Rough figures, taken from calculations and perturbed at random

crystal & symmetry & system & method & remark & result \\
\hline
monoclinic zirconia & P21/c & complex formed by substitutional Ga on the Zr site and substitutional Cl on the O site & approximate DFT-HSE06 & - & pair binding energy (Cl_O• + Ga_Zr′ → (Cl_O–Ga_Zr)×, positive means attraction) 0.94 eV \\
β-silicon nitride & P63/m & B_i diffusion, 1+ charge state & approximate DFT-HSE06 & - & E_mig along [0 0 1] 1 eV \\
zincblende SiGe & - & complex formed by H at an interstitial site and a vacant Si site, an ordered alloy & approximate DFT-HSE06 & - & pair binding energy (Va_Si× + H_i• → (Va_Si–H_i)•, positive means attraction) 1.4 eV \\
alpha-alumina & - & complex formed by substitutional Zn on the Al site and substitutional Si on the Al site & approximate DFT-HSE06 & - & Ec − ε(0/2−) 0.5 eV \\
zincblende cadmium telluride & F-43m & K_i diffusion, 1+ charge state & approximate DFT-r2SCAN & - & barrier to long-range migration in three dimensions 0.66 eV \\
InGaZnO4 & P2/m & Li on Zn's site next to a vacancy of O, an ordered alloy & approximate DFT-HSE06 & - & pair binding energy (EF at the CBM, positive means attraction) 0.28 eV \\
monoclinic hafnium oxide & P21/c & complex formed by substitutional S on the O site and substitutional Lu on the Hf site & approximate DFT-HSE06 & a level of Lu_Hf–S_O may be missing & pair binding energy (Lu_Hf′ + S_O× → (Lu_Hf–S_O)′, positive means attraction) -0.29 eV \\
zincblende zinc telluride & F-43m & Te-vacancy-assisted migration of Te-site P, 1+ charge state & approximate DFT-r2SCAN & - & barrier to long-range migration in three dimensions 2.47 eV \\
4H-silicon carbide & P63mc & F_i diffusion, 1- charge state & approximate DFT-r2SCAN & - & migration barrier within the (0 0 1) plane 2.47 eV \\
zincblende boron nitride & - & complex formed by H at an interstitial site and substitutional C on the B site & approximate DFT-HSE06 & - & pair binding energy (neutral defects, positive means attraction) 4.35 eV \\
tungstenite (tungsten disulfide) & P63/mmc & complex formed by substitutional N on the S site and substitutional C on the S site & approximate DFT-HSE06 & - & pair binding energy (EF at midgap, positive means attraction) 0.21 eV \\
α-quartz silica & P3221 & complex formed by substitutional S on the O site and substitutional C on the O site & approximate DFT-HSE06 & C_O–S_O(-1) has rearranged away from the named sites; C_O–S_O(-2) has rearranged away from the named sites & ε(−/2−) − Ev 5.43 eV \\